Machine-learning estimates, not calculations

{"compound": "I4/mmm VNi3(112) on P-3m1 Ge2Sb2Te5(0001)", "method": "ML-predicted r²SCAN+rVV10", "remark": "this method failed a lab check: work of separation", "work of separation [J/m²]": 1.79}
{"compound": "cubic Fe4N(110) with a cubic HfN(100) overlayer", "method": "ML-predicted r²SCAN+rVV10", "work of separation [J/m²]": 3.13}
{"compound": "cubic FeRh(100) with a cubic Nb3Ge(111) overlayer", "method": "ML-predicted r²SCAN+rVV10", "work of separation [J/m²]": 3.85}
{"compound": "R-3m MoB2(10-11) on P-3m1 La2O3(01-11)", "method": "ML-predicted r²SCAN+rVV10", "remark": "this method failed a lab check: work of separation", "work of separation [J/m²]": 1.45}
{"compound": "β-Co(100) with a CsCl-type YbPd(110) overlayer", "method": "ML-predicted r²SCAN+rVV10", "work of separation [J/m²]": 2.68}
{"compound": "orthorhombic BaNb2O6(021) with a cubic LiBr(100) overlayer", "method": "ML-predicted r²SCAN+rVV10", "work of separation [J/m²]": 0.48}
{"compound": "I-4 Ni3P(101) on C2/m Pt3Si(110)", "method": "ML-predicted r²SCAN+rVV10", "work of separation [J/m²]": 3.18}
{"compound": "tetragonal YPO4(100) with a t-ZrO2(101) overlayer", "method": "ML-predicted r²SCAN+rVV10", "work of separation [J/m²]": 1.54}